ML-DFT-r2SCAN predicts that a dilute Ru impurity in fcc Cu has an E_sol relative to the pure solute element of 1.1 eV.